compound, space group, system, functional, remark, result
ZnxMg1−xSe (x = 0.8125)/Zn0.4375Mg0.5625S0.9375Te0.0625 heterostructure (substrate: In0.9625Ga0.0375P(001)), -, -, ML-HSE06+SOC, this method failed a lab check, conduction band discontinuity ΔEc (positive if higher in Zn0.4375Mg0.5625S0.9375Te0.0625) 0.33 eV
orthorhombic InLaRh, "Pnma, No. 62", (101) facet, ML-r2SCAN meta-GGA, -, meta-GGA (r2SCAN) adsorption energy for *N -0.82 eV
Zn7Al, Fm-3m, -, ML-r2SCAN meta-GGA, -, free-carrier plasma frequency 9.91 eV
cubic LiBr (100) on an orthorhombic SrZrO3 (001) substrate, -, -, ML-r2SCAN+rVV10 with HSE06 band edges, -, valence band discontinuity ΔEv (positive if higher in LiBr) 0.35 eV
Hf5Ga3/AlAs (110) contact, -, -, ML-r2SCAN meta-GGA, -, interfacial energy 0.46 J m⁻²
amorphous HfO2–ML WS2 interface, -, -, ML-r2SCAN with hybrid band edges, a learned potential made the glass; this method failed a lab check, conduction band discontinuity (HfO2 relative to WS2) 1.92 eV
triclinic CoSi2Ta, "P1, No. 1", "neutral silicon vacancy, Si-rich", ML-r2SCAN meta-GGA, -, formation energy 1.65 eV
CaAlTiN3, Cc, -, ML-HSE06 hybrid DFT, -, estimated energy gap 3.86 eV
K12Po4SO, Amm2, -, ML-HSE06 hybrid DFT, -, estimated energy gap 2.02 eV
Pnma SrCO3(001) on I41/amd ZrSiO4(110), -, -, ML-r2SCAN+rVV10, this method failed a lab check, interface separation energy 0.67 J m⁻²
AlAs0.8125Sb0.1875/GaAs0.4375P0.5625 on GaAs(001), -, -, ML-HSE06+SOC, this method failed a lab check, valence band discontinuity ΔEv (positive if higher in AlAs0.8125Sb0.1875) -0.02 eV
orthorhombic BaF2, "Pnma, No. 62", lanthanum substitutional on barium, ML-r2SCAN with HSE06 band edges, further charges may be stable, (0/+) charge transition level above the VBM 8.25 eV
trigonal CdP2Zr, "P3m1, No. 156", -, ML-r2SCANh, -, high-frequency dielectric constant ε∞ 13.2
monoclinic Cs2Li3NaS6Zn3, "C2/c, No. 15", -, ML-r2SCAN+rVV10, -, enthalpy of formation -1.29 eV/atom
orthorhombic Cu2HgS3SnTe, "Pmmm, No. 47", -, ML-HSE06+SOC, -, mh 0.60 m_0
hexagonal KNbO9Si3, "P-6c2, No. 188", -, ML-GW (G₀W₀@r2SCAN), -, estimated energy gap 6.61 eV
tetragonal CaPtSi3Y, "I4mm, No. 107", -, ML-r2SCAN meta-GGA, -, enthalpy of formation -0.91 eV/atom
Pa-3 SrN2O6(110) on P63mc GaN(10-10), -, -, ML-r2SCAN+rVV10, this method failed a lab check, interface separation energy 0.62 J m⁻²
monoclinic Mn2Se2Te, "P21/m, No. 11", -, ML-r2SCAN meta-GGA, -, estimated energy gap 0.00 eV
amorphous Ga0.15As0.41Se0.44, -, -, ML-HSE06 hybrid DFT, a learned potential made the glass, estimated bandgap without tail states 1.97 eV
β-AlxIn1−xGaO3 (x = 0.5)/β-(InxGa1−x)2O3 (x = 0.25) heterostructure (substrate: β-Ga2O3(001)), -, -, an ML model of a dielectric-dependent hybrid+SOC, this method failed a lab check, valence band discontinuity ΔEv (positive if higher in β-Al0.5In0.5GaO3) 0.09 eV
cubic InRh4S8, "F-43m, No. 216", (110) facet, ML-r2SCAN+rVV10, -, electron work function 5.54 eV
monoclinic O14ScTa5, "C2, No. 5", (102) facet, ML-r2SCAN+U, -, surface energy σ 1.15 J m⁻²
Ru2P/Ge (100) contact, -, -, ML-r2SCAN meta-GGA, -, interfacial energy 0.80 J m⁻²
tetragonal Al2Ba6Se9, "I4/m, No. 87", "(100) facet, from the bulk band edges", ML-r2SCAN+rVV10, -, ionisation energy 4.58 eV
AsBSe4, I-4, Se on As's site, ML-HSE06 hybrid DFT, further charges may be stable, (-/0) charge transition level above the VBM 0.88 eV
InxGa1−xP (x = 0.5)/In0.125Ga0.875As0.5625P0.4375 heterostructure (substrate: GaAs(001)), -, -, ML-HSE06+SOC, this method failed a lab check, conduction band discontinuity ΔEc (positive if higher in In0.125Ga0.875As0.5625P0.4375) -0.07 eV
monoclinic TeV2, "C2/m, No. 12", (001) facet, ML-RPBE, -, RPBE Ead(H2O) -0.27 eV
MgCrAl2, Fm-3m, -, "ML-r2SCAN, quasi-harmonic to first order", -, mean linear thermal expansion coefficient at room temperature from r2SCAN 17.5 10⁻⁶/K
orthorhombic Be15O17Zr, "Pmm2, No. 25", -, ML-r2SCAN+rVV10, -, effective mass of electrons 1.33 m_0
VNi2/AlGaN2 (000-1) contact, -, -, ML-r2SCAN with HSE06 band edges, this method failed a lab check, electron barrier height 1.76 eV
monoclinic ordered HfSe1.5S1.5, "Pm, No. 6", -, ML-HSE06+D3, -, enthalpy of formation -1.26 eV/atom